According to ML-DFT-r2SCAN, RbNpGeO5 (space group C2/c) has a formation energy of -2.56 eV/atom.
According to ML-DFT-r2SCAN, CoNiPd2Pt6Au2 (space group P-6m2) has a formation energy of -0.03 eV/atom.
At the ML-DFT-r2SCAN level, Rb2Cr3Te6 (space group C2/m) shows a formation energy of -0.70 eV/atom.
According to ML-DFT-r2SCAN, Zr3B2Cu2As4 (space group Pm) has a formation energy of -0.70 eV/atom.
At the ML-DFT-r2SCAN level, Ga5C4 (space group P-1) shows a formation energy of 0.09 eV/atom.
At the ML-DFT-r2SCAN level, Sc3CuGa2 (space group Cmcm) shows a formation energy of -0.52 eV/atom.
According to ML-DFT-r2SCAN, Ac2Ge2O7 (space group P21/c) has a formation energy of -2.78 eV/atom.
According to ML-DFT-r2SCAN, Zn3V2O8 (space group P-1) has a formation energy of -2.13 eV/atom.
At the ML-DFT-r2SCAN level, SrMnAsF (space group P4/nmm) shows a formation energy of -2.23 eV/atom.
At the ML-DFT-r2SCAN level, LiTi3CN3 (space group Pmmm) shows a formation energy of -1.41 eV/atom.
At the ML-DFT-PBEsol level, TaNb2Te3 (space group P4/mmm) shows a formation energy of -0.31 eV/atom.
According to ML-r2SCAN+rVV10, Nb5VGaSe10O5 (space group P6/m) has a formation energy of -1.49 eV/atom.